This document contains no calculations or measurements, only machine-learned estimates of what each named method would give. Some random noise has been added.

Going by ML-estimated r2SCAN, the relaxed separation work for Cu(111) bonded to B-terminated ZrB2(0001) with an amount of S equivalent to 1/2 ML in between (remark: not checked against measurements) should be 0.4 J m⁻².
Evaluating the work of separation after relaxation for an overlayer of Rh(001) on LaPO4(010) with a sheet density of 7.0e14 P atoms per cm² at the buried interface (remark: not checked against measurements) with ML-estimated r2SCAN gives 0.1 J m⁻².
Evaluating the relaxed work of separation for the Au(111)-on-MoB(112) interface carrying 8.7e14 atoms/cm² of S (remark: this method has passed no lab check, and failed one on pairs that react) with ML-estimated r2SCAN+rVV10 gives 0.5 J m⁻².
According to ML-estimated r2SCAN, the relaxed film-substrate work of separation for Sb(0001) on Nb-terminated NbB2(0001) with 2.8 atoms of Cl per square nanometre trapped beneath the film (remark: not checked against measurements) equals about 1.0 J m⁻².
With the ML-estimated r2SCAN functional, the work of separation (relaxed separated slabs minus the joined interface, per unit area, with the impurity on its preferred side) for the Rh(111)/ZnO(10-10) junction incorporating P at a coverage of 2/3 ML (remark: not checked against measurements) works out to 0.49 J m⁻².
Within the ML-estimated r2SCAN+rVV10 approximation, the relaxed separation energy per unit area for the In(101)/ZnO(11-20) interface after the addition of H impurities at 5.2e14 cm⁻² (remark: this method failed a lab check: a work of adhesion's change between two substrates) takes the value 0.9 J m⁻².
The work of separation (relaxed, with the impurity staying on whichever surface gives the lower energy) for the TiAl(101)/CaF2(111) interface with an amount of H equivalent to 1/4 ML (remark: this method failed a lab check: a work of adhesion's change between two substrates), according to ML-estimated r2SCAN+rVV10, is 0.39 J m⁻².
In ML-estimated r2SCAN, the interfacial work of separation associated with the Mo(110)/polar orthorhombic hafnia-structured HfO2(100) boundary decorated with Mn at a dose of 9.9e14 cm^-2 (remark: not checked against measurements) is about 1.7 J m⁻².
The table lists the ML-estimated r2SCAN relaxed work of separation for a film of Co(0001) on PtCoO2(01-12) with 2.9e14 N atoms per square centimetre at the interface (remark: not checked against measurements) as 2.2 J m⁻².
For a system consisting of CuPd(110) deposited over 3.7 atoms of H per square nanometre on rutile-structured GeO2(110) (remark: this method failed a lab check: a work of adhesion's change between two substrates), the ML-estimated r2SCAN+rVV10 relaxed film-substrate work of separation is 1.11 J m⁻².
In the ML-estimated r2SCAN description of Cu(001) bonded to VN(110) with S impurities at 1.1e15 cm⁻² in between (remark: not checked against measurements), the separation energy per unit area (after relaxation, impurity kept on the side that minimizes the energy) is 1.6 J m⁻².
Evaluating the relaxed separation energy per unit area for Mg(0001) on MgO(001) with O at a dose of 9.3e14 cm^-2 between them (remark: this method failed a lab check: a work of adhesion's change between two substrates) with ML-estimated r2SCAN+rVV10 gives about 2.1 J m⁻².
